Estimates from a network trained on simulations for known or invented materials (not simulated directly)

ML-r2SCAN predicts that CdGd$_{2}$Pt$_{2}$ (No. 62) has a plasma frequency of 3.01 eV.

ML-r2SCAN+U gives Mn3Cr2V(PO4)6 (P1) a predicted band gap of 0.31 eV.

ML-r2SCAN+U gives a neutral Cr vacancy in Cr4OF11 (C2) (Cr-rich) a formation energy of 9.68 eV.

ML-r2SCAN with HSE06 band edges predicts that the point defect Cr$_{Zn}$ in zinc germanium diarsenide (No. 122) (remark: further charges may be stable) has a transition level above valence band (0/-1) of 0.81 eV.